# Output of a DFT surrogate for known or invented materials

Calculations on La₃AuSnO₇ (P6₃) with ML-r²SCAN yield a shear-wave speed c_s of 2.34 km s⁻¹. Calculations on Sc₃O₂N (Immm) with ML-r²SCAN yield an average sound speed v_avg of 6.07 km s⁻¹. With ML-r²SCAN, we obtain for La₃MgAg₄ (P4/mmm) an ε_1 at 633 nm of -6.7. With ML-r²SCAN, we obtain for La3TiC3 (P4/mmm) a DOS at E_F of 0.446 per eV per atom. With ML-r²SCAN, we obtain for V₄ErIr (Cmmm) a reflectance dip wavelength of 435 nm. Calculations on Mn3GeSbO7 (I4mm) with ML-r2SCAN+U and HSE06 yield a maximum polar-mode LO frequency ω_LO of 827 1/cm. With ML-r²SCAN, we obtain for KCd₄As₃O₁₂ (Cc) an energy of the next conduction band above the lowest one of 2.23 eV. Calculations on La₂MgRu₄Ga (R3̄m) with ML-r²SCAN yield a mean interband ε″ (800–2500 nm) of 45.9. Calculations on NaRb₃CaCr₃Br₆I₆ (P1) with ML-r2SCAN+rVV10 yield an atomization energy per atom of 3.14 eV atom⁻¹. With ML-r2SCAN+U, we obtain for Sr6Al5O15 (R32) (at 300 K) a heat-capacity-weighted anharmonic phonon linewidth as a percentage of frequency of 4.10. With ML-r2SCAN+U+rVV10, we obtain for Ca₂LaO₃Br (P4/nmm) a ∂E_g/∂p of -39 meV/GPa. Calculations on SrHfTeO₆ (P3̄1c) with ML-r²SCAN yield an e⁻ polaron binding energy of 162 meV.